Neural-network predictions for real and hypothetical materials (not simulated directly):

Formula, Symmetry, Case, Functional, Remark, Result
Rb6CaF8, P-1, -, ML-r2SCAN meta-GGA, -, energy offset of the second conduction band from the first 1.76 eV
WTaO5, Cc, -, ML-r2SCAN meta-GGA, -, modulus of elasticity 206 GPa
ZnIn2Se4(100)/PbSe(100), -, -, ML-r2SCAN+rVV10, -, interface dipole Δ 0.39 eV
AgRuO(PO4), C2/m, -, ML-r2SCAN+rVV10 and HSE06, -, "ωLO,max 1124 cm-1"
MnGe4P3, P4/mmm, -, ML-r2SCAN+rVV10, -, crystal density 5.00 g cm⁻³
Ca6TiO8, Fm-3m, -, ML-r2SCAN meta-GGA, -, phonon contribution to the Helmholtz free energy (T = 600 K) -48 meV atom⁻¹
TiBe3VCo4Ag4, P4/mmm, -, ML-r2SCAN meta-GGA, -, light transmittance τv of a 10 nm layer 18.5 %
Sc3B4S, P-6m2, -, ML-r2SCAN meta-GGA, -, atomization energy per atom 6.10 eV atom⁻¹
Cs2NaGdH2F4, P3m1, -, ML-r2SCAN meta-GGA, -, hole effective mass along [001] 7.5 m₀
BaRh2SnAs, I4mm, -, ML-r2SCAN meta-GGA, -, elastic constant C12 56 GPa
Rb2MgAu4Si3, Pm, -, ML-r2SCAN meta-GGA, -, interband ε2 at 2 eV 12.6
KScF4 (potassium tetrafluoroscandate), I41/a, evaluated at temperature T = 300 K, ML-r2SCAN meta-GGA, -, heat-capacity-weighted anharmonic linewidth-to-frequency ratio in percent 5.87
NaY2NpO6, P21/c, neutral vacant oxygen site, ML-r2SCAN meta-GGA, -, change in net magnetic moment per vacancy 1.805 μB
Hf2H5Cd2N5O8S2, P-1, -, ML-r2SCAN + SOC, -, spin-splitting coefficient αCB 0.0000 eV Å
NaMg3RuO6, R-3c, -, ML-r2SCAN meta-GGA, -, phonon contribution to the Helmholtz free energy (T = 100 K) 68.0 meV atom⁻¹
Cs2RbK3Br6, C2/m, -, ML-r2SCAN+rVV10 shifted to the HSE06 gap, -, predicted onset–gap separation (E_onset − E_gap) 0.036 eV
Mn4As, Pm-3m, -, ML-r2SCAN+rVV10, -, average imaginary part of the interband relative permittivity (800–2500 nm) 27.2
Pd(111) bonded to Ta2Si(101), -, -, ML-r2SCAN+rVV10, this method failed a lab check, work of adhesion (capped at twice the metal surface energy) 3.65 J/m²
TlCr(SO4)2, P-3, -, ML-r2SCAN+U and HSE06, -, band strength A of the most intense IR absorption 4638 km/mol
Y3Au3Zn, Imm2, -, ML-r2SCAN meta-GGA, -, total density of states (TDOS) at EF 0.68 per eV per atom
SbPS4 (antimony thiophosphate), P21/m, -, ML-r2SCAN+rVV10 shifted to the HSE06 gap, -, Abbe number Vd 8.0
CrCuRu4O15, P2/m, -, ML-r2SCAN+U, -, Debye temperature TD 546 K
Ba2In2O5 (barium indate), P4/mmm, -, ML-r2SCAN shifted to the HSE06 gap, -, Abbe number Vd 17.4
Ni2GaCr3O8, R-3m, -, ML-r2SCAN+U, -, energy offset ΔE to the next same-spin valence band 0.006 eV